compound; symmetry; functional; elastic constant (C13) [GPa]
W2Pd2InGa; P-6m2; ML-r²SCAN; 113
TaZr5C6 (tantalum zirconium carbide); No. 12; ML-r²SCAN; 129
Ti2Ni9In; P4/mmm; ML-r²SCAN; 161
LaCo4Ga; Cmmm; ML-r²SCAN; 77
Ag-Cu-Au compound Ag2CuAu; No. 99; ML-r²SCAN; 115
Y4Mn2InGa4Te12Se4; P21/c; ML-r²SCAN; 27
TeFeIrPt; No. 47; ML-r²SCAN; 90
Lu2SnAs3Pt3; No. 12; ML-r²SCAN; 89
NaBaGe2; Pnma; ML-r²SCAN; 18
La5B2Co; No. 140; ML-r²SCAN; 30
La-Pd-Ga compound LaPd6Ga2; No. 123; ML-r²SCAN; 112
Mg-Ga-Pd-Ru compound Mg6Ga7Pd8Ru2; No. 166; ML-r²SCAN; 81
Ca3MgZnGe2W4; Cmcm; ML-r²SCAN; 45
Ca-Pd-Cu compound Ca3Pd3Cu; No. 63; ML-r²SCAN; 47
VScMg14Si2O19; No. 123; ML-r2SCAN+U; 96
C4H10K2Se12P4Ca2; No. 2; ML-r2SCAN+rVV10; 10
Nb8Al5In32Pd35; P4/mmm; ML-r²SCAN; 109
Ni4Au2Si7; C2/m; ML-r²SCAN; 101
Ni-Ir-Ag compound Ni3Ir2Ag2; No. 12; ML-r²SCAN; 123
ScMo6P4; P-6m2; ML-r²SCAN; 162
Cr-Ru-Zn compound CrRu5Zn6; No. 47; ML-r²SCAN; 135
IrV2O5 (iridium vanadium oxide); No. 6; ML-r2SCAN+U; 157
Ba-Sr-Mg compound Ba3SrMg4; No. 123; ML-r²SCAN; 14
Sr-Ag-Zn compound Sr2Ag3Zn5; No. 72; ML-r²SCAN; 50